Surrogate-model predictions

Calculations on a Ca-on-Ga substitution complexed with a Cd-on-Ga substitution in beta-Ga₂O₃ (C2/m, no. 12) with ML-predicted HSE06 hybrid DFT (remark: shallow levels aren't counted) yield a (-/2-) charge transition level above the VBM of 1.52 eV. With ML-estimated HSE06 hybrid DFT, we obtain for a Co-on-C substitution complexed with a Mg-on-Si substitution in 4H-SiC (remark: shallow levels aren't counted) a (-/2-) charge transition level above the VBM of 2.53 eV. Calculations on an Al-on-Ti substitution complexed with a Ga-on-Ti substitution in tetragonal SrTiO₃ (I4/mcm, no. 140) with ML-predicted HSE06 hybrid DFT (remark: shallow levels aren't counted) yield a (0/2-) charge transition level above the VBM of 0.66 eV. Calculations on N on O's site next to interstitial Mn in α-Al2O3 (R-3c) with estimated HSE06 hybrid DFT (remark: shallow levels aren't counted) yield a (4+/3+) charge transition level above the VBM of 0.11 eV. With ML-estimated HSE06 hybrid DFT, we obtain for a Fe-on-Si substitution complexed with a Sn-on-Si substitution in β-Si₃N₄ (remark: shallow levels aren't counted) a (2-/4-) charge transition level above the VBM of 5.01 eV. Calculations on an As-on-La substitution complexed with a Sn-on-La substitution in hexagonal La₂O₃ (P3̄m1, no. 164) with ML-predicted HSE06 hybrid DFT (remark: shallow levels aren't counted) yield a (+/-) charge transition level above the VBM of 3.55 eV. With surrogate HSE06 hybrid DFT, we obtain for a single vacancy complexed with the Be interstitial in diamond cubic Si (remark: shallow levels aren't counted) an acceptor ionization energy (0/-) of 0.94 eV. Calculations on a F-on-As substitution complexed with the Li interstitial in cubic BAs with estimated HSE06 hybrid DFT (remark: shallow levels aren't counted) yield a (2+/+) charge transition level above the VBM of 0.12 eV.